a tetragonal zirconium trialuminide (001)/monoclinic gallium telluride (20-1) stack was studied in ML-r²SCAN+rVV10 (remark: this method failed a lab check), where its work of interfacial separation equals 0.7 J m⁻². a trigonal magnesium bromide (0001)/rhombohedral PdCoO2(01-12) stack was studied in ML-r²SCAN+rVV10 (remark: this method failed a lab check), where its work of interfacial separation equals 0.3 J m⁻². Within ML-r²SCAN+rVV10, P4/ncc Sr3SiO5(110) on Pna21 ZnGeN2(100), fit 2 (remark: this method failed a lab check) is found to have a work of interfacial separation of 1.6 J m⁻². a hexagonal titanium(10-10)/monoclinic tantalum pentoxide (110) stack was studied in ML-r²SCAN+rVV10 (remark: this method failed a lab check), where its work of interfacial separation equals 3.2 J m⁻². Within ML-r²SCAN+rVV10, a tetragonal HgCdTe2(100) [zincblende (110)]/tetragonal calcium hydride iodide (001) stack (remark: this method failed a lab check) is found to have a work of interfacial separation of 0.1 J m⁻². Within ML-r²SCAN+rVV10, a tetragonal ruthenium dioxide (100)/cubic copper(100) stack, fit 3 (remark: this method failed a lab check) is found to have a work of interfacial separation of 1.9 J m⁻². Within ML-r²SCAN+rVV10, an orthorhombic iron diphosphide (010)/indium monoselenide (0001) (P63/mmc) stack (remark: this method failed a lab check) is found to have a work of interfacial separation of 0.2 J m⁻². a rhombohedral SrSn2As2(0001)/cubic aluminum antimonide (110) stack was studied in ML-r²SCAN+rVV10 (remark: this method failed a lab check), where its work of interfacial separation equals 0.3 J m⁻². Within ML-r²SCAN+rVV10, a cubic neodymium antimonide (100)/tetragonal strontium tungstate (001) stack (remark: this method failed a lab check) is found to have a work of interfacial separation of 0.7 J m⁻². Pmmn TaNi3(001) on R-3c AlF3(0001) was studied in ML-r²SCAN+rVV10 (remark: this method failed a lab check), where its work of interfacial separation equals 1.0 J m⁻². Within ML-r²SCAN+rVV10, P6/mmm BaAg5(11-21) on P42/mnm CoF2(110) (remark: this method failed a lab check) is found to have a work of interfacial separation of 1.1 J m⁻². P63/mmc MoS2(0001) on Pm-3m BaZrO3(110) was studied in ML-r²SCAN+rVV10 (remark: this method failed a lab check), where its work of interfacial separation equals 0.4 J m⁻². Within ML-r²SCAN+rVV10, a monoclinic Lu2WO6(001)/rhombohedral calcium cyanamide (11-20) stack (remark: this method failed a lab check) is found to have a work of interfacial separation of 1.4 J m⁻². Within ML-r²SCAN+rVV10, a cubic Mo3Ge(110)/orthorhombic lead chloride (100) stack (remark: this method failed a lab check) is found to have a work of interfacial separation of 1.6 J m⁻². Within ML-r²SCAN+rVV10, a cubic magnesium selenide (100)/trigonal magnesium bromide (0001) stack (remark: this method failed a lab check) is found to have a work of interfacial separation of 0.2 J m⁻². Within ML-r²SCAN+rVV10, a cubic Sr3BiN(100)/monoclinic Ni3Sn4(100) stack (remark: this method failed a lab check) is found to have a work of interfacial separation of 2.0 J m⁻².